Machine-learning estimates, not calculations

We ran estimated r2SCAN+rVV10 on Fm-3m Au(111) on I4/m Nb5Se4(110) and found that its work of separation is 1.38 J m-2.

We ran estimated r2SCAN+rVV10 on rhombohedral KErS2(0001) covered by rock-salt potassium iodide (110) and found that its work of separation is 0.34 J m-2.